Output of a DFT surrogate for possibly hypothetical materials (not simulated directly).

compound & symmetry & system & method & remark & trap level E_t − E_v (0/1-) [eV] \\
\hline
Pr₂Zr₂O₇ & #12 & N on the O site (NO) & ML-hybrid DFT (HSE06) & further charges may be stable; 4f levels left out & 2.1 \\
Cu₂CdSiTe₄ & #121 & Li on the Cd site (LiCd) & ML-DD-RSH-CAM & further charges may be stable & 0.0 \\
Ga₂Te₃ & #122 & antisite Ga on the Te sublattice (GaTe) & ML-hybrid DFT (HSE06) & further charges may be stable & 0.9 \\
CaSiO₃ & #15 & Ca-site vacancy (VCa) & ML-hybrid DFT (HSE06) & further charges may be stable & 1.1 \\
Cu2GeS3 & Cc & C on S's site & ML-r2SCAN with HSE06 band edges & further charges may be stable & 0.1 \\
Cd₂ZnTe₃ & #9 & Li on the Zn site (LiZn) & ML-r2SCAN+rVV10 with HSE06 band edges & further charges may be stable & 0.0 \\
K3Sm(PO4)2 & P21/m & Eu on P's site & ML-hybrid DFT (HSE06) & further charges may be stable; 4f levels left out & 3.1 \\
Si3N4 & P63/m & Sb on Si's site & ML-r2SCAN with HSE06 band edges & further charges may be stable & 3.3 \\
Na2PtH4 & I4/mmm & H vacancy & ML-hybrid DFT (HSE06) & further charges may be stable & 3.2 \\
β-Ca₃Al₂N₄ & - & Al self-interstitial (Alᵢ) & ML-r2SCAN with HSE06 band edges & further charges may be stable & 3.3 \\
BNH & Cm & C on N's site & ML-hybrid DFT (HSE06) & further charges may be stable & 2.3 \\
Ba₄SrO₅ & #87 & Cl on the O site (ClO) & ML-hybrid DFT (HSE06) & further charges may be stable & 3.9 \\
Mg₆TiO₈ & #225 & N on the O site (NO) & ML-r2SCAN with HSE06 band edges & further charges may be stable & 2.2 \\
BaCu₂GeS₄ & #152 & As on the Ge site (AsGe) & ML-r2SCAN with HSE06 band edges & further charges may be stable & 1.5 \\
ZrSe3 & P21/m & F on Se's site & ML-DD-RSH-CAM & further charges may be stable & 1.1 \\
Al₂GeO₅ & #58 & Mg on the Al site (MgAl) & ML-r2SCAN with HSE06 band edges & further charges may be stable & 2.0 \\
Mn₄SiSe₂ & #139 & Al on the Si site (AlSi) & ML-r2SCAN+rVV10 with HSE06 band edges & further charges may be stable & 0.5 \\
CaSb₂O₆ & #162 & Na on the Ca site (NaCa) & ML-r2SCAN with HSE06 band edges & further charges may be stable & 1.4 \\
LiSeO₃F & #167 & antisite O on the F sublattice (OF) & ML-hybrid DFT (HSE06) & further charges may be stable & 3.2 \\
CaMgZrO₄ & #62 & Li on the Zr site (LiZr) & ML-r2SCAN with HSE06 band edges & further charges may be stable & 1.2 \\
BaSn₂P₂ & #194 & K on the Ba site (KBa) & ML-r2SCAN+rVV10 with HSE06 band edges & further charges may be stable & 0.0 \\
Ag₂GaAlO₄ & #164 & Mg on the Al site (MgAl) & ML-r2SCAN with HSE06 band edges & further charges may be stable & 0.3 \\
wurtzite-stannite Cu₂ZnSiS₄ & - & O on the S site (OS) & ML-r2SCAN with HSE06 band edges & further charges may be stable & 2.3 \\
NaMg₃AsCSN₂ & #186 & antisite As on the S sublattice (AsS) & ML-r2SCAN with HSE06 band edges & further charges may be stable & 1.2 \\
HfTaO₃N & #14 & O self-interstitial (Oᵢ) & ML-r2SCAN with HSE06 band edges & further charges may be stable & 1.9 \\
Be₄Te₃Se & #115 & Cu on the Be site (CuBe) & ML-r2SCAN with HSE06 band edges & further charges may be stable & 0.7 \\
ZnGeAsP & #9 & Al on the Ge site (AlGe) & ML-r2SCAN with HSE06 band edges & further charges may be stable & 0.0 \\
CuAlSe2 & I-42d & interstitial Al & ML-r2SCAN with HSE06 band edges & further charges may be stable & 2.2 \\
Ca2GeO4 & I4/mmm & interstitial O & ML-r2SCAN with HSE06 band edges & further charges may be stable & 2.5 \\
Ba₅Se₄S & #71 & N on the Se site (NSe) & ML-r2SCAN+rVV10 with HSE06 band edges & further charges may be stable & 1.8 \\
Si & #227 & substitutional Ge atom (GeSi) & ML-hybrid DFT (HSE06) & further charges may be stable & 1.6 \\
AgO₂P₃ & #9 & Ag-site vacancy (VAg) & ML-hybrid DFT (HSE06) & further charges may be stable & 0.4 \\